| crystal | symmetry | functional | result |
|---|---|---|---|
| Mg3Zr2CN6 | P31m | ML-r2SCANh | ε_inf 5.5 |
| KAg3Se2 | P-3m1 | ML-r2SCAN | electronic part of the relative permittivity at the r²SCAN level 5.9 |
| Tl2WO4 | P-1 | ML-HSE06 | ε_inf 4.3 |
| CuMg2TeO6 | P1 | ML-r2SCAN | ε_inf 4.1 |
| Sr15TiO17 | Pmm2 | ML-r2SCAN | electronic part of the relative permittivity at the r²SCAN level 3.4 |
| LiNbO3-type MgSnO3 | - | ML-r2SCAN | ε_inf 3.7 |
| Rb2Li3AmV2Cl14 | Fm-3m | ML-HSE06 | ε_inf 3.0 |
| Na2FeRhO4 | P2/m | ML-HSE06 | ε_inf 4.7 |
| BaLi2Mg8GeTeS11 | P3 | ML-r2SCAN | electronic part of the relative permittivity at the r²SCAN level 4.4 |
| BiCF7 | P21 | ML-r2SCAN | ε_inf 2.4 |
| K2Co(SeO3)2 | C2/m | ML-r2SCAN+U and HSE06 | ε_inf 3.0 |
| Ba4CeS6 | P-1 | ML-HSE06 | ε_inf 4.9 |
| SnCl2F4 | Fddd | ML-PBE0 | ε_inf 2.3 |
| ZnSiN2 | I-42d | ML-HSE06, on the structure from r2SCAN+rVV10 | ε∞ (HSE06) 4.6 |
| HgMgS2 | I-42d | ML-HSE06 | ε_inf 5.2 |
| SrSiF6 | Fm-3m | ML-HSE06 | ε_inf 1.9 |